Output of a DFT surrogate for known or invented materials

[ML-r²SCAN] Ca₂CrTe₃S in Cm (remark: without LO-TO splitting): highest zone-center phonon = 321 cm⁻¹
[ML-r2SCAN with HSE06 band edges] VSi₂/c-BN(001) (remark: this method failed a lab check): electron barrier = 3.0 eV
[ML-r2SCAN with HSE06's shift] Te₀.₄Se₀.₂₈Ge₀.₂₃P₀.₀₉ glass (remark: a learned potential made the glass; this method failed a lab check): estimated Tauc gap = 0.8 eV
[ML-r2SCAN+rVV10] film of RuAl(110) on CaF₂(110) (fluorite structure) (remark: this method failed a lab check): work of separation = 0.6 J/m²
[ML-r²SCAN] SmFe2Co2B in Cmm2, neutral Sm vacancy, Sm-rich: formation energy = 3.7 eV
[ML-r2SCAN+rVV10] tetragonal Ga₂AsP(112) [zincblende (110)] on an orthorhombic OsAs₂(010) substrate (remark: this method failed a lab check): work of separation = 1.3 J/m²
[ML-r2SCAN+U] Sr2CrF8 in C2/m: electron effective mass = 17 electron masses
[ML-HSE] Sr4Nb2O9 in P21/c, neutral O vacancy, O-rich: formation energy = 6.1 eV
[ML-r2SCAN+rVV10] tetragonal MnF₂(100) on a cubic KCl(100) substrate (remark: this method failed a lab check): work of separation = 0.4 J/m²
[ML-r2SCAN with HSE06's shift] amorphous Sn77Hf23 oxide (remark: a learned potential made the glass; this method failed a lab check): estimated Tauc gap = 2.8 eV
[ML-HSE] Ti₆Ga₂Ni₂Ge₂O₁₉ in P-4: electronic permittivity = 5.0
[ML-HSE06 + spin-orbit coupling] Al0.625Ga0.375As/GaP0.875Sb0.125 on In0.5625Al0.4375P(001) (remark: this method failed a lab check): hole barrier from the first layer into the second = -0.3 eV